Machine-learning estimates, not calculations

At the surrogate r2SCAN level, Re migration by the vacancy mechanism in BN (F-43m) (zinc-blende, on B's site, paired with a vacancy of B, charge -3) shows a migration barrier of 3.72 eV.
At the surrogate HSE06 level, a nearest-neighbor pair of palladium in place of one silicon atom and gold substituting for silicon in diamond cubic Si (Fd-3m) (remark: shallow levels aren't counted) shows a transition level above valence band (0/-1) of 0.6 eV.
At the surrogate HSE06 level, Ge on the Cd sublattice adjacent to a single Mn atom replacing Cd in zinc-blende CdTe (remark: shallow levels aren't counted) shows a +2/+1 thermodynamic level (from VBM) of 0.75 eV.
According to ML-HSE06, Zr_C + V_C complex carrying total charge 0 in SiC (P63mc) (4H) has a migration energy of 4.58 eV.
At the ML-HSE06 level, Ta on Si's site next to interstitial Co in HfSiO4 (I41/amd) shows a binding energy (positive if they attract) (Ta_Si(-1) + Co_i(0) → Ta_Si–Co_i(-1)) of 1.38 eV.
According to ML-predicted HSE06, an interstitial K atom directly beside P substituting for Ge in SiGe, ordered as zinc blende (the real alloy is random) has a binding energy with the Fermi level at the valence band's top of -0.35 eV.
At the surrogate HSE06 level, P in place of one Ge atom next to Pt in place of one Ge atom in diamond-cubic Ge (remark: shallow levels aren't counted) shows a 0/-1 thermodynamic level below the CBM of 0.3 eV.
At the ML-predicted HSE06 level, B on Al's site next to C on Al's site in wurtzite AlN shows a binding energy, neutral complex from neutral partners of 0.78 eV.